{"compound": "V₉Cu", "space_group": "Cmmm, no. 65", "method": "ML-r2SCAN", "crystal binding energy relative to isolated atoms [eV per atom]": 4.58}
{"compound": "Nb₆Ge₃Ru₂WAu₁₈", "space_group": "P-1, no. 2", "method": "ML-r2SCAN", "crystal binding energy relative to isolated atoms [eV per atom]": 4.53}
{"compound": "BeMgGe2P4", "space_group": "I-42m", "method": "ML-r2SCAN", "crystal binding energy relative to isolated atoms [eV per atom]": 3.66}
{"compound": "AlV4ZnFe2", "space_group": "P-3c1", "method": "ML-r2SCAN", "crystal binding energy relative to isolated atoms [eV per atom]": 4.27}
{"compound": "ScAl12FeSn6Ir4", "space_group": "I-4m2", "method": "ML-r2SCAN", "crystal binding energy relative to isolated atoms [eV per atom]": 4.60}
{"compound": "Sc3Mo2Al3", "space_group": "Cmcm", "method": "ML-r2SCAN", "crystal binding energy relative to isolated atoms [eV per atom]": 4.61}
{"compound": "KNaLiPS₄", "space_group": "P4/mmm, no. 123", "method": "ML-r²SCAN+rVV10", "crystal binding energy relative to isolated atoms [eV per atom]": 3.50}
{"compound": "BaAu₂Ga₅", "space_group": "C2/m, no. 12", "method": "ML-r2SCAN", "crystal binding energy relative to isolated atoms [eV per atom]": 3.29}
{"compound": "La₁₄Mg₂₉Al₇In₂₁Ru₅", "space_group": "Imm2, no. 44", "method": "ML-r2SCAN", "crystal binding energy relative to isolated atoms [eV per atom]": 3.13}
{"compound": "GaGd4Ag3Cl8", "space_group": "Pm", "method": "ML-r2SCAN", "crystal binding energy relative to isolated atoms [eV per atom]": 3.99}
{"compound": "Ta₂NiO₄S₂", "space_group": "C2/c, no. 15", "method": "ML-r2SCAN", "crystal binding energy relative to isolated atoms [eV per atom]": 6.37}
{"compound": "La₂Zn₂Si₃GePt₆", "space_group": "C2/m, no. 12", "method": "ML-r2SCAN", "crystal binding energy relative to isolated atoms [eV per atom]": 5.43}